| Crystal | Symmetry | Functional | Interband ε2 (2 eV) |
|---|---|---|---|
| CuIrGa₂ | Pnma | ML-r2SCAN | 18.0 |
| CsIn₂GaTh₃Te₃ | Immm | ML-r2SCAN+rVV10 | 9.5 |
| Zr₃Nb₂Ni₆Pt | P2₁/c | ML-r2SCAN | 25.2 |
| Ti₂Al₂Au | P4/mbm | ML-r2SCAN | 21.8 |
| ScIn₂Ir₃ | P4/mmm | ML-r2SCAN | 16.6 |
| La2F3Ge2 | C2/m | ML-r2SCAN | 9.0 |
| Y₃Nb₈Ni₄Ge₉ | Imm2 | ML-r2SCAN | 21.1 |
| Mg3Rh3CuGa2 | P-62m | ML-r2SCAN | 15.3 |
| Ti₂Pd₆Au | C2/m | ML-r2SCAN | 33.5 |
| Ba₂Sr₂Zn | I4/mmm | ML-r2SCAN | 6.7 |
| Y3Mg3PtCo2 | P-62m | ML-r2SCAN | 21.2 |
| Ti6CaTe2 | P-62m | ML-r2SCAN | 20.3 |
| La₄Ga₃ | R-3 | ML-r2SCAN | 23.9 |
| Mg₂IrGa | P6₃/mmc | ML-r2SCAN | 13.7 |
| Zr₂FeTe | P4/mmm | ML-r2SCAN | 19.1 |
| LaIrPdGa₂ | P4/nmm | ML-r2SCAN | 15.7 |
| ThSiSe | I4/mmm | ML-r2SCAN | 6.55 |
| BaNi₂Al₅ | Immm | ML-r2SCAN | 15.2 |
| Sr₂Ir₃YSi₄ | R3 | ML-r2SCAN | 13.0 |
| PdAu₃Zn₂ | C2/m | ML-r2SCAN | 9.0 |
| LaRhCu₂ | C2/c | ML-r2SCAN | 20.1 |
| Sr2Pd4V3Sb | P-4m2 | ML-r2SCAN | 15.4 |
| Zr2PdSi2 | C2/m | ML-r2SCAN | 20.2 |
| Nb₄SiBi₂ | I4/mcm | ML-r2SCAN | 24.7 |